Estimated by a model fitted to DFT

ML-estimated r2SCAN+rVV10 run on tetragonal Ba2CaWO6(112)/cubic VFeSb(110) stack finished: work of separation = 2 J/m²
ML-estimated r2SCAN+rVV10 run on delafossite PtCoO2(0001)/TiO2(101) [I41/amd] stack (remark: this method failed a lab check: work of separation) finished: work of separation = 2.4 J/m²
ML-estimated r2SCAN+rVV10 run on Fm-3m LaMg3(100) on Pm-3m HoMg(100) finished: work of separation = 2 J/m²
ML-estimated r2SCAN+rVV10 run on body-centered cubic W(110)/cubic ZrOS(100) stack (remark: this method failed a lab check: work of separation) finished: work of separation = 2.7 J/m²